Machine-learning estimates for real and hypothetical materials (not calculations):

- amorphous Ta63Si37 oxynitride with 8% N: ML-r2SCAN meta-GGA (remark: a learned potential made the glass) per-atom formation energy -2.75 eV atom⁻¹